Rough figures, taken from calculations and perturbed at random.

In the approximate r²SCAN description of a Sb substitutional next to a B substitutional (SbGe–BGe) in diamond-cubic Ge (No. 227), the relative energy of the most stable configuration found at 5.68 Å separation (q = 0, closest pair set to zero) is 0.15 eV.
Estimated relative energy of the most stable configuration found at 4.81 Å separation (q = 0, closest pair set to zero) for a N dopant on an O site next to a F dopant on an O site (NO–FO) in HfO2 (No. 29) (approximate r²SCAN): about 0.2 eV.
With approximate r²SCAN, the relative energy of the most stable configuration found at 4.9 Å separation (q = +1, closest pair set to zero) for a P-on-In antisite next to a C dopant on a P site (PIn–CP) in cubic InP (No. 216) is about 0.2 eV.
For a system consisting of a scandium–oxygen divacancy (VSc–VO) in cubic Sc2O3 (No. 206), the approximate r²SCAN relative energy of the most stable configuration found at 4.2 Å separation (q = -1, closest pair set to zero) is about 1.46 eV.
For the relative energy of the most stable configuration found at 4.37 Å separation (q = -2, closest pair set to zero) for a Li dopant on an Al site next to a Ga dopant on an Al site (LiAl–GaAl) in 2H-AlN, the approximate r²SCAN value is about 0.09 eV.
We report the approximate r²SCAN relative energy of the most stable configuration found at 4.14 Å separation (q = +2, closest pair set to zero) for a Hf dopant on an Al site next to a F dopant on an O site (HfAl–FO) in rhombohedral LaAlO3 (No. 167) as about -0.4 eV.
Evaluating the relative energy of the most stable configuration found at 4.78 Å separation (q = +4, closest pair set to zero) for a Mo dopant on an In site next to a F dopant on an O site (MoIn–FO) in bixbyite In2O3 (No. 206) with approximate r²SCAN gives about -0.43 eV.
We report the approximate r²SCAN relative energy of the most stable configuration found at 3.68 Å separation (q = 0, closest pair set to zero) for Hf on La's site next to N on O's site in hexagonal La2O3 (P-3m1) as about 0.52 eV.
Evaluating the relative energy of the most stable configuration found at 3.85 Å separation (q = -1, closest pair set to zero) for a Zn substitutional next to a Sb substitutional (ZnSi–SbSi) in diamond cubic Si with approximate r²SCAN gives about 0.49 eV.
Note that the approximate r²SCAN relative energy of the most stable configuration found at 3.56 Å separation (q = +3, closest pair set to zero) for Hf on Al's site next to a vacancy of O in α-Al2O3 (R-3c) is -0.3 eV.
For a N dopant on an O site next to a Mg dopant on a Hf site (NO–MgHf) in HfZrO4 (No. 7, alloy in an ordered configuration), approximate r²SCAN gives the relative energy of the most stable configuration found at 4.09 Å separation (q = -3, closest pair set to zero) as about -0.45 eV.
Turning to an O vacancy defect next to a Sr dopant on a La site (VO–SrLa) in hexagonal La2O3, the approximate r²SCAN relative energy of the most stable configuration found at 4.59 Å separation (q = +1, closest pair set to zero) amounts to 0.22 eV.
Estimated relative energy of the most stable configuration found at 4.36 Å separation (q = +3, closest pair set to zero) for O on C's site next to P on C's site in 4H-SiC (P63mc) (approximate r²SCAN): -0.09 eV.
